Estimated by a model fitted to DFT

[ML-HSE06] monoclinic HfO2, As on Hf's site next to In on Hf's site (remark: shallow levels aren't counted): depth of the 0/-2 level below the CBM = 2.2 eV
[estimated HSE06] diamond, first-neighbour pair formed by one P atom in place of a host C atom and Au substituting for C (remark: shallow levels aren't counted): thermodynamic 0/-1 level above the valence band = 2.94 eV
[surrogate HSE06] α-Al2O3, substitutional Cu on the Al sublattice paired with Mg on the Al site: pair binding energy (Cu_Al(0) + Mg_Al(-1) → Cu_Al–Mg_Al(-1)) = 0.25 eV
[estimated r2SCAN] SiC, Mo substituting Si and migrating via a Si vacancy with charge +1, 4H: migration enthalpy = 5.45 eV
[ML-HSE06] β-Ga2O3, complex of Nb substituting for Ga and a Mn atom at an interstitial site (remark: shallow levels aren't counted): +4/+3 level relative to the VBM = 1.91 eV
[ML-r2SCAN] SiO2, O-site C with an adjacent O vacancy in charge state +2, α-quartz: migration barrier = 3.78 eV
[surrogate HSE06] wurtzite AlN [P63mc], first-neighbour pair formed by a single Te atom replacing N and N occupying one Al site: binding energy (positive if they attract) (N_Al(-3) + Te_N(+1) → N_Al–Te_N(-2)) = 4.33 eV
[surrogate HSE06] m-ZrO2, interstitial chlorine beside niobium replacing a zirconium atom: binding energy for Nb_Zr(0) + Cl_i(-1) → Nb_Zr–Cl_i(-1) = 0.37 eV
[ML-predicted HSE06] diamond cubic Si [Fd-3m], nearest-neighbor pair of an O_i interstitial and Ni substituting for Si: binding energy (positive if they attract) (Fermi level at the conduction band's bottom) = 0.57 eV
[ML-predicted HSE06] zinc-blende GaAs, P substituting for As immediately neighbouring one N atom in an interstitial position: binding energy for E_F pinned at mid-gap = 0.43 eV
[ML-estimated HSE06] wurtzite GaN [P63mc], Fe on Ga's site next to Y on Ga's site (remark: shallow levels aren't counted): E(+1/0) − E_VBM = 0.06 eV